Machine-learning estimates, not calculations

When Pt (111) bonded to ZrC (001) is calculated with ML-predicted r2SCAN+rVV10 (remark: this method has passed no lab check, and failed one on pairs that react), the work of interfacial separation per unit area is 3.4 J/m^2. When the tetragonal CoPt (101)/MAX-phase Ti2AlN (10-10) interface is calculated with ML-predicted r2SCAN+rVV10, the interface separation energy is 2.7 J/m^2. We ran ML-predicted r2SCAN+rVV10 on the tetragonal Zr5Te4 (100)/γ-Sr2GeSe4 (010) interface (remark: this method failed a lab check: work of separation) and found that its interface separation energy is 0.6 J/m^2. We ran ML-predicted r2SCAN+rVV10 on Cmc21 ZrGeTe4(010) on F-43m ZnSe(110) and found that its interface separation energy is 0.3 J/m^2. When the hexagonal Hf (10-11)/rhombohedral Ti2O3 (11-20) interface is calculated with ML-predicted r2SCAN+rVV10, the interface separation energy is 3 J/m^2. We ran ML-predicted r2SCAN+rVV10 on the orthorhombic Ag3Sn (100)/orthorhombic Ba3P4 (010) interface (remark: this method failed a lab check: work of separation) and found that its interface separation energy is 0.9 J/m^2. We ran ML-predicted r2SCAN+rVV10 on the rhombohedral RbNdO2 (0001)/cubic ZrO2 (111) interface and found that its interface separation energy is 0.4 J/m^2. We ran ML-predicted r2SCAN+rVV10 on the cubic SrMg (110)/cubic KBr (110) interface (remark: this method failed a lab check: work of separation) and found that its interface separation energy is 0.4 J/m^2. When the hexagonal Hf5Ge3 (10-10)/antifluorite Mg2Si (110) interface is calculated with ML-predicted r2SCAN+rVV10 (remark: this method failed a lab check: work of separation), the interface separation energy is 2.7 J/m^2. We ran ML-predicted r2SCAN+rVV10 on the trigonal TiTe2 (0001)/orthorhombic Ru2Si (001) interface and found that its interface separation energy is 1.3 J/m^2. When the tetragonal Ti5Se4 (110)/cubic MgTe2 (100) interface is calculated with ML-predicted r2SCAN+rVV10 (remark: this method failed a lab check: work of separation), the interface separation energy is 0.5 J/m^2. We ran ML-predicted r2SCAN+rVV10 on the hexagonal Ru (0001)/cubic OsSi (100) interface (remark: this method failed a lab check: work of separation) and found that its interface separation energy is 4.9 J/m^2. We ran ML-predicted r2SCAN+rVV10 on the cubic ZrB12 (100)/orthorhombic Cu3Ge (001) interface and found that its interface separation energy is 2.6 J/m^2. We ran ML-predicted r2SCAN+rVV10 on the tetragonal ZrO2 (100)/monoclinic YTaO4 (001) interface and found that its interface separation energy is 1.7 J/m^2. We ran ML-predicted r2SCAN+rVV10 on the monoclinic TaSe3 (001)/orthorhombic Na2PtO2 (011) interface (remark: this method failed a lab check: work of separation) and found that its interface separation energy is 0.6 J/m^2. We ran ML-predicted r2SCAN+rVV10 on the fluorite-type PtIn2 (110)/fluorite-type NiSi2 (110) interface and found that its interface separation energy is 2 J/m^2.